Task: estimate the ML-DFT-r2SCAN result for a-B$_{23}$Mo$_{77}$ (remark: a learned potential made the glass; the modulus is about 15% above a fully relaxed glass's).
Answer: E 217 GPa